Estimates from a network trained on simulations for real and hypothetical materials (not calculations)

formula; space group; method; result
CuAl2AsSe2; #119; ML-DFT (r2SCAN); r2SCAN high-frequency relative permittivity 7.39
Sn2BrF3; C222; ML-DFT (r2SCAN); high-frequency dielectric constant ε_∞ 3.85
LuSeBr; #59; ML-DFT (r2SCAN); r2SCAN high-frequency relative permittivity 4.83
Pb2YTaO6; #14; ML-DFT (r2SCAN); high-frequency dielectric constant ε_∞ 5.65
LiAgSi2Te3; #8; ML-hybrid DFT (HSE06); high-frequency dielectric constant ε_∞ 11.6
KUCoGe2O9; #127; ML-r2SCAN+U and HSE06; high-frequency dielectric constant ε_∞ 3.34
As2O5; P21/c; ML-r2SCANh; high-frequency dielectric constant ε_∞ 3.34
MnSeS4; #12; ML-hybrid DFT (HSE06); high-frequency dielectric constant ε_∞ 16.0
SiBi4Se8; F-43m; ML-DFT (r2SCAN); r2SCAN high-frequency relative permittivity 10.7
Mg5Zn2Cd3Te6S4; P21/m; ML-r2SCAN and r2SCAN+rVV10; high-frequency dielectric constant ε_∞ 5.76
KBrCl3; #1; ML-HSE06, on the structure from r2SCAN+rVV10; ion-clamped dielectric constant from the HSE06 hybrid functional 3.31
Gd3LuS6; #58; ML-DFT (r2SCAN); high-frequency dielectric constant ε_∞ 7.17